Output of a DFT surrogate for known or invented materials

Calculations on 4H-SiC with an a-Hf0.6La0.4O1.8 overlayer with ML-r2SCAN with hybrid band edges (remark: a learned potential made the glass; this method failed a lab check) yield an electron barrier of 0.61 eV.

Calculations on 1L WSe2 with an a-B2O3 overlayer with ML-r2SCAN with hybrid band edges (remark: a learned potential made the glass; this method failed a lab check) yield an electron barrier of 2.89 eV.

With ML-r2SCAN with hybrid band edges, we obtain for 4H-SiC with an a-Zn0.9Al0.1O1.05 overlayer (remark: a learned potential made the glass; this method failed a lab check) an electron barrier of -1.65 eV.

With ML-r2SCAN with hybrid band edges, we obtain for GaN with an a-In2Hf2O7 overlayer (remark: a learned potential made the glass; this method failed a lab check) an electron barrier of -0.20 eV.

Calculations on 4H-SiC with an a-Ti0.9Be0.1O1.9 overlayer with ML-r2SCAN with hybrid band edges (remark: a learned potential made the glass; this method failed a lab check) yield an electron barrier of -0.40 eV.

Calculations on Si with an a-Y0.5Zr0.5O1.5N0.17 overlayer with ML-r2SCAN with hybrid band edges (remark: a learned potential made the glass; this method failed a lab check) yield an electron barrier of 1.33 eV.

Calculations on GaN with an a-ScO1.09P0.27 overlayer with ML-r2SCAN with hybrid band edges (remark: a learned potential made the glass; this method failed a lab check) yield an electron barrier of 1.32 eV.

With ML-r2SCAN with hybrid band edges, we obtain for 4H-SiC with an a-Lu2Ba2O5 overlayer (remark: a learned potential made the glass; this method failed a lab check) an electron barrier of -0.17 eV.

With ML-r2SCAN with hybrid band edges, we obtain for amorphous Si0.9Dy0.1O1.95 on AlGaAs2 (remark: a learned potential made the glass; this method failed a lab check; 4f levels left out) an electron barrier of 2.64 eV.

With ML-r2SCAN with hybrid band edges, we obtain for InAs with an a-CaO overlayer (remark: a learned potential made the glass; this method failed a lab check) an electron barrier of 2.76 eV.

Calculations on 1L WS2 with an a-Ta0.6Al0.4O2.1 overlayer with ML-r2SCAN with hybrid band edges (remark: a learned potential made the glass; this method failed a lab check) yield an electron barrier of 1.06 eV.

Calculations on amorphous Si2Nb2O9 on 4H-SiC with ML-r2SCAN with hybrid band edges (remark: a learned potential made the glass; this method failed a lab check) yield an electron barrier of 0.45 eV.

Calculations on GaN with an a-In0.6Hf0.4O1.7 overlayer with ML-r2SCAN with hybrid band edges (remark: a learned potential made the glass; this method failed a lab check) yield an electron barrier of -0.52 eV.

Calculations on amorphous SmPO4 on GaN with ML-r2SCAN with hybrid band edges (remark: a learned potential made the glass; this method failed a lab check; 4f levels left out) yield an electron barrier of 3.38 eV.

With ML-r2SCAN with hybrid band edges, we obtain for 1L MoS2 with an a-Si0.7Mg0.3O1.03N0.44 overlayer (remark: a learned potential made the glass; this method failed a lab check) an electron barrier of 2.62 eV.

Calculations on 1L WSe2 with an a-Sm2Ba2O5 overlayer with ML-r2SCAN with hybrid band edges (remark: a learned potential made the glass; this method failed a lab check; 4f levels left out) yield an electron barrier of 2.58 eV.

Calculations on amorphous B0.8Ti0.2O1.6 on 4H-SiC with ML-r2SCAN with hybrid band edges (remark: a learned potential made the glass; this method failed a lab check) yield an electron barrier of 1.38 eV.

With ML-r2SCAN with hybrid band edges, we obtain for Si with an a-Zr0.9Al0.1O1.95 overlayer (remark: a learned potential made the glass; this method failed a lab check) an electron barrier of 1.16 eV.

With ML-r2SCAN with hybrid band edges, we obtain for amorphous Be1O0.86N0.1 on 4H-SiC (remark: a learned potential made the glass; this method failed a lab check) an electron barrier of 2.05 eV.

Calculations on amorphous Sr2Nb2O7 on monolayer WSe2 with ML-r2SCAN with hybrid band edges (remark: a learned potential made the glass; this method failed a lab check) yield an electron barrier of 1.84 eV.

Calculations on GaAs with an a-Nb0.7Er0.3O2.2 overlayer with ML-r2SCAN with hybrid band edges (remark: a learned potential made the glass; this method failed a lab check; 4f levels left out) yield an electron barrier of 0.86 eV.

With ML-r2SCAN with hybrid band edges, we obtain for GaN with an a-Dy2Zr2O7 overlayer (remark: a learned potential made the glass; this method failed a lab check; 4f levels left out) an electron barrier of 1.46 eV.

With ML-r2SCAN with hybrid band edges, we obtain for GaAs with an a-Si0.8Ti0.2O2 overlayer (remark: a learned potential made the glass; this method failed a lab check) an electron barrier of 2.29 eV.

With ML-r2SCAN with hybrid band edges, we obtain for GaN with an a-Ba0.7La0.3Te1.15 overlayer (remark: a learned potential made the glass; this method failed a lab check) an electron barrier of 1.03 eV.

Calculations on Ge with an a-P0.5Zr0.5O1.64N0.41 overlayer with ML-r2SCAN with hybrid band edges (remark: a learned potential made the glass; this method failed a lab check) yield an electron barrier of 2.65 eV.

With ML-r2SCAN with hybrid band edges, we obtain for 1L MoSe2 with an a-Si0.8Tm0.2O1.9 overlayer (remark: a learned potential made the glass; this method failed a lab check; 4f levels left out) an electron barrier of 2.36 eV.

Calculations on In2AsP with an a-Al0.7Nb0.3O1.8 overlayer with ML-r2SCAN with hybrid band edges (remark: a learned potential made the glass; this method failed a lab check) yield an electron barrier of 2.42 eV.

Calculations on GaN with an a-LaNbO4 overlayer with ML-r2SCAN with hybrid band edges (remark: a learned potential made the glass; this method failed a lab check) yield an electron barrier of 1.39 eV.

With ML-r2SCAN with hybrid band edges, we obtain for Si with an a-Ga0.9Hf0.1O0.94N0.4 overlayer (remark: a learned potential made the glass; this method failed a lab check) an electron barrier of -0.41 eV.

Calculations on amorphous Y0.6La0.4O1.5 on monolayer WSe2 with ML-r2SCAN with hybrid band edges (remark: a learned potential made the glass; this method failed a lab check) yield an electron barrier of 2.94 eV.

Calculations on 4H-SiC with an a-LaDyO3 overlayer with ML-r2SCAN with hybrid band edges (remark: a learned potential made the glass; this method failed a lab check; 4f levels left out) yield an electron barrier of -0.08 eV.

With ML-r2SCAN with hybrid band edges, we obtain for 1L MoTe2 with an a-Nb0.6Hf0.4O2.3 overlayer (remark: a learned potential made the glass; this method failed a lab check) an electron barrier of 0.21 eV.